Machine-learning estimates, not calculations

Crystal & Space group & System & Functional & Migration barrier [eV] \\
\hline
ZrO2 & P42/nmc & N migration by the vacancy mechanism, tetragonal, on O's site, paired with a vacancy of O, charge +1 & ML-r2SCAN & 1.14 \\